In place of calculations or measurements, all entries below give a machine-learned model's estimate of what the named method would yield. Some random noise has been added.

For the incremental interstitial binding energy of the complex formed when interstitial Mn joins the vacancy-centred Sn4V cluster in diamond-cubic Ge (Fd-3m) (remark: all defects neutral), surrogate HSE06 yields 2.0 eV.
Within surrogate HSE06, the pairing energy (energy cost of separating the pair) for neutral pair from neutral constituents for Cd on Si's site next to interstitial H in diamond cubic Si (Fd-3m) comes to 2.4 eV.
Surrogate HSE06 predicts the total binding energy for the vacancy-dopant cluster BC3V in diamond-cubic Ge (Fd-3m) (remark: all defects neutral) to be 0.57 eV.
When a pair made of a Ti interstitial defect and a Pd interstitial defect in silicon is treated with surrogate HSE06, the pairing energy (neutral pair from neutral constituents, positive means attraction) is 0.9 eV.
Evaluating the binding energy (positive if they attract) (between neutral defects) for the As-Cr pair (As_{Si}–Cr_{i}) in Si-I with surrogate HSE06 gives 0.2 eV.
According to surrogate HSE06, the pairing energy (neutral pair from neutral constituents, positive if bound) for a nearest-neighbor Sn_Si–F_Si pair in elemental silicon-I equals about 1.6 eV.
System: a vacancy with three As and one Mg on neighbouring lattice sites in diamond cubic Si; functional: surrogate HSE06; cluster binding energy (isolated neutral vacancy and dopants minus the neutral cluster): 8.1 eV.
When Fe on Ge's site next to interstitial Ru in diamond-cubic Ge (Fd-3m) is treated with surrogate HSE06, the binding energy of the complex (isolated defects minus complex) for neutral pair from neutral constituents is 1.56 eV.
Using surrogate HSE06, we find that the pairing energy (positive = bound) for neutral pair from neutral constituents for the Ga_Si-Zn_i associate in zinc-blende SiGe (No. 216, compositionally ordered alloy) is 1.74 eV.
Checked the surrogate HSE06 total complex binding energy (summed formation energies of the neutral constituents minus that of the neutral cluster) for a complex of one vacancy and three Be and one As on adjoining lattice sites in diamond cubic Si (Fd3̄m, no. 227) and got 6.41 eV.
For the Mn_i–B_Ge complex in diamond-cubic germanium (Fd-3m), surrogate HSE06 gives the association energy (energy released on pairing) for neutral pair from neutral constituents as 1.6 eV.
Entry for Li on Si's site next to interstitial Co in diamond cubic Si (Fd-3m): surrogate HSE06 association energy (isolated defects minus complex) for neutral defects = 2.5 eV.
Within the surrogate HSE06 approximation, the cluster binding energy (isolated neutral vacancy and dopants minus the neutral cluster) for a monovacancy with two Al and one Be substituted in its first shell in diamond-cubic Ge (Fd-3m) takes the value 1.8 eV.
